* amorphous Al81Hf19 oxynitride with 47% N: ML-r2SCAN with HSE06's shift (remark: a learned potential made the glass; this method failed a lab check) predicted optical band gap Eg from the Tauc plot 4.1 eV
* amorphous Si83B17 oxynitride with 6% N: ML-r2SCAN with HSE06's shift (remark: a learned potential made the glass; this method failed a lab check) predicted optical band gap Eg from the Tauc plot 7.0 eV
* amorphous P6Se56S38: ML-r2SCAN with HSE06's shift (remark: a learned potential made the glass; this method failed a lab check) predicted optical band gap Eg from the Tauc plot 1.8 eV
* amorphous Hf46Fe33Co21 oxide: ML-r2SCAN with HSE06's shift (remark: a learned potential made the glass; this method failed a lab check) predicted optical band gap Eg from the Tauc plot 4.1 eV
* a-Zr₀.₇₉Al₀.₁₆La₀.₀₅O₁.₈₉₅: ML-r2SCAN with HSE06's shift (remark: a learned potential made the glass; this method failed a lab check) predicted optical band gap Eg from the Tauc plot 5.2 eV
* a-Al₀.₃₈La₀.₃₇Hf₀.₁₃Si₀.₁₂O₁.₆₂₅: ML-r2SCAN with HSE06's shift (remark: a learned potential made the glass; this method failed a lab check) predicted optical band gap Eg from the Tauc plot 5.9 eV
* amorphous Sb31Se36Zr33: ML-r2SCAN with HSE06's shift (remark: a learned potential made the glass; this method failed a lab check) predicted optical band gap Eg from the Tauc plot 1.5 eV
* a-Nb₀.₅₂Te₀.₂₁Ti₀.₁₇Si₀.₁O₂.₂₆: ML-r2SCAN with HSE06's shift (remark: a learned potential made the glass; this method failed a lab check) predicted optical band gap Eg from the Tauc plot 3.9 eV